According to ML-r²SCAN, a dilute Sn solute in Mn (P63/mmc) has a heat of solution from its element of -0.08 eV.

According to ML-r²SCAN, the (102) surface of SrAl4Ge3 (P4/mmm) has a work function of 3.84 eV.

At the ML-r2SCAN+rVV10 level, non-crystalline Si₂₇Sb₁₁P₄₄S₁₈ (at.%) (remark: a learned potential made the glass) shows a density of 2.91 g/cm³.

According to ML-r²SCAN, HfNb4N7 (P4/mmm) has a phonon-limited resistivity at 300 K of 76 μΩ cm.

According to ML-r²SCAN, LuScBr₆ (R-3) has a mean electron mass of 3.1 m_e.

According to ML-r2SCAN+rVV10, non-crystalline SiO₂–HfO₂–TiO₂–La₂O₃ (52.1 mol% SiO₂, 26.6 mol% HfO₂, 14.9 mol% TiO₂, 6.4 mol% La₂O₃) (remark: a learned potential made the glass) has a Young's modulus of 84 GPa.

According to ML-r2SCAN+rVV10 with HSE06 band edges, P-4m2 AlInAs2(100) [zincblende (110)] on R-3m BaNiF6(11-20) has a valence offset (film less substrate) of 3.40 eV.

At the ML-r²SCAN level, the lanthanum tetraphosphate(11-1) surface (C2/c) shows a surface energy of 0.57 J/m2.

According to ML-r²SCAN, the RbY₂AgO₄(10-13) surface (P-3m1) has a surface energy of 0.85 J/m2.

At the ML-r2SCAN with HSE06 band edges level, Te at the As position in SrGeAs₂ (C2/c) (defect formation energy minimized over growth conditions) (remark: further charges may be stable) shows a formation energy with Fermi level in mid gap of 1.21 eV.

According to an ML model of a learned potential, non-crystalline GeO₂–SrO (89 mol% GeO₂, 11 mol% SrO) has a density of 3.47 g/cm³.

According to ML-r²SCAN, K₂ZrAs₂ (Ibam) has a shear modulus of 8.4 GPa.

According to ML-r²SCAN, a-Fe₆₄Ga₁₇B₁₉ (at.%) (remark: a learned potential made the glass) has a density of 7.41 g/cm³.

At the ML-r²SCAN level, Y₂GeS₄ (Fd-3m) shows an electronic permittivity of 7.73.

According to ML-HSE06, NbReS2O2F5 (R3m) has a predicted band gap of 2.78 eV.

According to ML-r2SCAN+rVV10, tetragonal NbPd₃(101) on a PbFCl-type NdSF(001) substrate (remark: this method failed a lab check) has a work of separation of 2.12 J/m².